{"formula": "orthorhombic Pd2 Sc1", "sg": "Cmcm, orthorhombic", "xc": "ML-DFT-r2SCAN", "Poisson coefficient": 0.356}
{"formula": "rhombohedral Cu1 Ir3 Ti5", "sg": "R-3m, rhombohedral", "xc": "ML-DFT-r2SCAN", "Poisson coefficient": 0.348}
{"formula": "tetragonal Ca6 Nb1 O10 V1", "sg": "I-42m, tetragonal", "xc": "ML-DFT-r2SCAN", "Poisson coefficient": 0.274}
{"formula": "orthorhombic Ho1 Mg1 Si4", "sg": "Pbam, orthorhombic", "xc": "ML-DFT-r2SCAN", "Poisson coefficient": 0.277}